Approximate values: calculated results with some random noise added.

Approximate r2SCAN meta-GGA migration barrier (in all three dimensions) for diffusion of the Sn_Ga-v_Ga complex in GaSb (doubly negative): 1.7 eV.
The approximate r2SCAN meta-GGA functional places the migration barrier (along [0 0 1]) for interstitial chromium diffusion in corundum Al2O3 (No. 167, triply positive, unpaired electrons: 3) (remark: 1 of the search's elastic bands or relaxations gave no result, which could hide a lower path) at about 3.7 eV.
Property: migration barrier (in all three dimensions); system: Hf migration by the interstitial mechanism in ZnSe (F-43m, zinc-blende, charge +4) (remark: In r2SCAN a form with the displaced host atom further from the guest, or the host further rearranged, lies up to 0.1 eV below the lowest compact form); approximate r2SCAN meta-GGA value: 1.03 eV.
The approximate HSE06 hybrid DFT data give the migration barrier (along [0 0 1]) for interstitial phosphorus diffusion in ordered ferroelectric Hf0.5Zr0.5O2 (No. 7, singly negative) as 0.85 eV.
Turning to interstitial helium diffusion in AlN (net charge 0), the approximate HSE06 hybrid DFT migration barrier (along [0 0 1]) amounts to 1.4 eV.
The approximate HSE06 hybrid DFT functional places the migration barrier (along [0 1 0]) for interstitial vanadium diffusion in ordered crystalline InGaZnO4 (No. 10, doubly positive, unpaired electrons: 3) (remark: In r2SCAN a form with the displaced host atom further from the guest, or the host further rearranged, lies up to 0.3 eV below the lowest compact form; At the lowest form or the saddle a carrier is only weakly bound, and spreads over much of the supercell) at 0.70 eV.
Here the migration barrier (along [1 0 0]) for Al migration by the interstitial mechanism in HfZrO4 (Pc, ordered ferroelectric, charge +3) is given by approximate HSE06 hybrid DFT as 2.19 eV.
For the migration barrier (along [0 0 1]) for interstitial tungsten diffusion in ordered ferroelectric Hf0.5Zr0.5O2 (No. 7, net charge +6) (remark: r2SCAN's barrier changed by -1.08 eV from the smaller supercell to the larger, so it may not be converged in the cell's size; In r2SCAN a form with the displaced host atom further from the guest, or the host further rearranged, lies up to 0.8 eV below the lowest compact form; The r2SCAN search in 96 sites also met a path whose top is at only about 2.0 eV), the approximate r2SCAN meta-GGA value is 2.97 eV.
For reference, the approximate HSE06 hybrid DFT migration barrier (in all three dimensions) for diffusion of the C_O-v_O complex in bixbyite Y2O3 (No. 206, doubly negative) (remark: At the highest saddle the closed shell isn't the lowest electronic state) is about 2.34 eV.
Applied to Br migration by the interstitial mechanism in YF3 (Pnma, orthorhombic, charge +1), approximate r2SCAN meta-GGA gives the migration barrier (along [0 1 0]) as about 1.2 eV.
Approximate r2SCAN meta-GGA puts the migration barrier (within the (0 1 0) plane) for diffusion of the Zr_Hf-v_Hf complex in polar orthorhombic HfO2 (No. 29, net charge -4) (remark: The r2SCAN search in 96 sites also met a path whose top is at only about 2.3 eV) at about 3.0 eV.
According to approximate HSE06 hybrid DFT, the migration barrier (within the (0 0 1) plane) for interstitial manganese diffusion in bulk 2H-WS2 (No. 194, net charge 0, unpaired electrons: 3) (remark: In r2SCAN, at the highest saddle, 1.0 electrons are in levels that lie above the host's conduction edge or under 0.15 eV below it, so they may be the host's, and the defect may not hold this charge there) equals about 0.62 eV.
As for diffusion of the Mg_B-v_B complex in zinc-blende BN (No. 216, net charge -4) (remark: The guest and the vacancy have formal charges of one sign, so they may repel, and be kept together only by the definition), the migration barrier (in all three dimensions) with approximate HSE06 hybrid DFT comes out at 3.39 eV.
Result for diffusion of the Ti_Zn-v_Zn complex in zinc-blende ZnS (No. 216, net charge 0), approximate HSE06 hybrid DFT level, migration barrier (in all three dimensions): about 1.1 eV.
Note that the approximate HSE06 hybrid DFT migration barrier (along [0 1 0]) for S migration by the interstitial mechanism in Ga2O3 (C2/m, β-phase, charge +2) is 0.9 eV.
